Surrogate-model predictions

Calculations on substitutional Mn on the C sublattice diffusing with a C vacancy in the +2 charge state in SiC (4H) with ML-predicted HSE06 yield a rate-limiting migration barrier of 4.6 eV.